1. Ba2AlTaO6 (space group Fm-3m, No. 225), neutral oxygen-site vacancy, at the O-rich extreme: ML-DFT (r2SCAN) defect formation enthalpy ΔH_f 6.98 eV
2. FeC (space group Pnma), neutral C vacancy, C-rich: ML-DFT (r2SCAN) defect formation enthalpy ΔH_f 0.24 eV
3. Pa6MoPdO19 (space group C2, No. 5), neutral oxygen-site vacancy, at the O-rich extreme: ML-r2SCAN+rVV10 defect formation enthalpy ΔH_f 2.86 eV
4. SrIrGa4 (space group Pmma, No. 51), neutral gallium-site vacancy, at the Ga-rich extreme: ML-DFT (r2SCAN) defect formation enthalpy ΔH_f 1.44 eV
5. TiCo2Cu4O11 (space group P-1, No. 2), neutral oxygen-site vacancy, at the O-rich extreme: ML-r2SCAN+U defect formation enthalpy ΔH_f 0.51 eV
6. Zn(OH)2 (space group P212121, No. 19), neutral oxygen-site vacancy, at the O-rich extreme: ML-DFT (r2SCAN) defect formation enthalpy ΔH_f 3.64 eV
7. Mg2CdSn3Pd4 (space group P63/mmc, No. 194), neutral magnesium-site vacancy, at the Mg-rich extreme: ML-DFT (r2SCAN) defect formation enthalpy ΔH_f 1.64 eV
8. NbPdTe5 (space group Pnma, No. 62), neutral palladium-site vacancy, at the Pd-rich extreme: ML-DFT (r2SCAN) defect formation enthalpy ΔH_f 1.82 eV